# A fitted model's guesses for real and hypothetical materials

ML-DFT (r2SCAN) run on Pd9Cu2Bi (space group P4/mmm) finished: magnetisation = 0.059 T
ML-DFT (r2SCAN) run on Ba2Sr2Co2TaSbO11F (space group I4_1, no. 80) finished: magnetisation = 0.001 T
ML-DFT (r2SCAN) run on VFe4Si2 (space group Pnnm) finished: magnetisation = 1.104 T
ML-DFT (r2SCAN) run on Ni2AgGa (space group I4/mmm, no. 139) finished: magnetisation = 0.036 T
ML-DFT (r2SCAN) run on Be5NiPt4 (space group C2/m) finished: magnetisation = 0.022 T
ML-r²SCAN+U run on Cr3V3Te2O16 (space group Cm) finished: magnetisation = 0.169 T
ML-r²SCAN+rVV10 run on C28F32Br2CoN8O2 (space group P-1, no. 2) finished: magnetisation = 0.039 T
ML-r²SCAN+U run on SiBeTi2V2O8 (space group P2_1, no. 4) finished: magnetisation = 0.000 T